Machine-learning estimates, not calculations

compound; functional; remark; work of separation [J/m²]
Co2MnGa (100)/HoRh (111) stack; ML-r2SCAN+rVV10; -; 3.9
RhSi (111)/Nb3Te (111) stack; ML-r2SCAN+rVV10; -; 4.3
Pnma ScAlO3(001) on Fm-3m Cs2TeCl6(110); ML-r2SCAN+rVV10; -; 0.4
I4/mmm WSi2(101) on F-43m ZnS(110); ML-r2SCAN+rVV10; this method failed a lab check: work of separation; 1.2
Sb2Te (0001)/YAg (110) stack; ML-r2SCAN+rVV10; -; 1.7
P3121 BaZnO2(01-12) on I-42d CdSiAs2(101); ML-r2SCAN+rVV10; -; 0.7
cubic La (100)/HfMo2 (110) stack; ML-r2SCAN+rVV10; -; 3
Lu2Ti2O7 (100)/BeS (100) stack; ML-r2SCAN+rVV10; -; 1.5
P4/nmm ZrS(001) on Immm Rb2PtS2(011); ML-r2SCAN+rVV10; this method failed a lab check: work of separation; 0.3
Pd7Se4 (110)/DyH2 (111) stack; ML-r2SCAN+rVV10; -; 2.4
Sr(001) on LiF(001) (rock salt structure); ML-r2SCAN+rVV10; this method failed a lab check: a work of adhesion's change between two substrates; 0.2
Fm-3m Pt(111) on R-3m SrSn2As2(0001); ML-r2SCAN+rVV10; -; 2.2
I41md TaAs(001) on Fm-3m Rb2PtCl6(100); ML-r2SCAN+rVV10; this method failed a lab check: work of separation; 0.2
Ni3S2 (01-12)/Ta2B (001) stack; ML-r2SCAN+rVV10; -; 3.9
Fe3Al (111)/PbI2 (0001) stack; ML-r2SCAN+rVV10; this method failed a lab check: work of separation; 0.9
cubic C (111)/Ca3V2O8 (100) stack; ML-r2SCAN+rVV10; -; 1.1
Mo5Si3 (110)/LaCd (110) stack; ML-r2SCAN+rVV10; -; 2.6
Ag (111)/Cu (100) stack; ML-r2SCAN+rVV10; -; 2.8
Mg (10-11)/Bi2Al4O9 (100) stack; ML-r2SCAN+rVV10; this method failed a lab check: work of separation; 1.2
SrAg5 (10-10)/Mg (0001) stack; ML-r2SCAN+rVV10; -; 1.6
P-3m1 PdTe2(0001) on C2/m BiSe2(10-1); ML-r2SCAN+rVV10; this method failed a lab check: work of separation; 0.5
MnSb (10-11)/HfGeO4 (112) stack; ML-r2SCAN+rVV10; this method failed a lab check: work of separation; 1.2
CuSe2 (010)/Nb5Te4 (110) stack; ML-r2SCAN+rVV10; -; 0.7
CoGa (110)/Ag2BaSnS4 (001) stack; ML-r2SCAN+rVV10; this method failed a lab check: work of separation; 0.8
LaPb3 (110)/RbBr (100) stack; ML-r2SCAN+rVV10; this method failed a lab check: work of separation; 0.4
TiO2 (101) (I4_1/amd)/Ge2ON2 (110) stack; ML-r2SCAN+rVV10; -; 1.6
LaCd (111)/Na3Sb (10-10) stack; ML-r2SCAN+rVV10; this method failed a lab check: work of separation; 1
PbSe (110)/MgF2 (110) stack; ML-r2SCAN+rVV10; -; 0.3
Ir (111)/InPS4 (100) stack; ML-r2SCAN+rVV10; this method failed a lab check: work of separation; 1.8
Cu (100)/K3OI (100) stack; ML-r2SCAN+rVV10; this method failed a lab check: work of separation; 1.1
ScB2 (0001)/NiS (11-20) stack; ML-r2SCAN+rVV10; -; 3.4
MoSi2 (110)/BaSi2O5 (100) stack; ML-r2SCAN+rVV10; this method failed a lab check: work of separation; 0.5